Estimates for ideal, clean interfaces

- hexagonal Ru(0001)/orthorhombic YCuS2(001): estimated r2SCAN+rVV10 (remark: this method failed a lab check: work of separation) work of separation 1.09 J/m²